ML-r2SCAN with spin–orbit coupling predicts that monoclinic Hg3HfSe2Cl6 (#14) has a VB spin-splitting coefficient α of 0.0000 eV Å.
ML-r2SCAN with spin–orbit coupling predicts that monoclinic Nb4Tl3Cu2P3O21 (#14) has a VB spin-splitting coefficient α of 0.0000 eV Å.
ML-r2SCAN with spin–orbit coupling predicts that Cs3KGaCu2As3 (P1) has a VB spin-splitting coefficient α of 0.0954 eV Å.
ML-r2SCAN with spin–orbit coupling gives K2Te2 (Pbam) a VB spin-splitting coefficient α of 0.0000 eV Å.
ML-r2SCAN with spin–orbit coupling predicts that Cs7K8Bi2Sb3 (Pmmn) has a VB spin-splitting coefficient α of 0.0000 eV Å.
ML-r2SCAN with spin–orbit coupling predicts that orthorhombic CaBiNbO5 (#61) has a VB spin-splitting coefficient α of 0.0000 eV Å.
ML-r2SCAN with spin–orbit coupling gives Ac2ScAlN4 (P21) a VB spin-splitting coefficient α of 0.2107 eV Å.
ML-r2SCAN with spin–orbit coupling predicts that C5H4NI (Fdd2) has a VB spin-splitting coefficient α of 0.1016 eV Å.
ML-r2SCAN with spin–orbit coupling predicts that monoclinic C13H9N5In5Zn (#15) has a VB spin-splitting coefficient α of 0.0000 eV Å.
ML-r2SCAN with spin–orbit coupling predicts that Cs4LiAuBr2 (I4/mmm) has a VB spin-splitting coefficient α of 0.0000 eV Å.
ML-r2SCAN with spin–orbit coupling gives monoclinic Zr7SnTe16Se42S6 (#6) a VB spin-splitting coefficient α of 0.2022 eV Å.
ML-r2SCAN with spin–orbit coupling predicts that triclinic KLi2AsS3 (#2) has a VB spin-splitting coefficient α of 0.0000 eV Å.
ML-r2SCAN with spin–orbit coupling gives monoclinic KRh(SeO4)2 (#12) a VB spin-splitting coefficient α of 0.0000 eV Å.
ML-r2SCAN with spin–orbit coupling predicts that InV3O9 (C2/c) has a VB spin-splitting coefficient α of 0.0000 eV Å.
ML-r2SCAN with spin–orbit coupling predicts that triclinic C16H17BrO (#2) has a VB spin-splitting coefficient α of 0.0000 eV Å.
ML-r2SCAN with spin–orbit coupling predicts that monoclinic KTi2Be7AlSO12 (#15) has a VB spin-splitting coefficient α of 0.0000 eV Å.